According to ML-r2SCAN, Pd4RhSb [C2/m] has an Im ε_inter at ħω = 3 eV of 11.8.

According to ML-r2SCAN, V5Fe4Ir [P4/mmm] has an Im ε_inter at ħω = 3 eV of 23.7.

According to ML-r2SCAN, Ca3Ag2In2 [C2/m] has an Im ε_inter at ħω = 3 eV of 5.30.

According to ML-r2SCAN, Y3Ir2Mn [P4/mmm] has an Im ε_inter at ħω = 3 eV of 9.1.

At the ML-r2SCAN level, CaTa2Te2O6 [P4/mmm] shows an Im ε_inter at ħω = 3 eV of 1.44.

At the ML-r²SCAN+rVV10 level, ordered Ni2Te2.5Se0.5 [C2/m] shows an Im ε_inter at ħω = 3 eV of 8.4.

According to ML-r2SCAN, Al8Rh4Sb [R-3m] has an Im ε_inter at ħω = 3 eV of 13.1.

At the ML-r2SCAN level, TiNbB4 [Immm] shows an Im ε_inter at ħω = 3 eV of 11.9.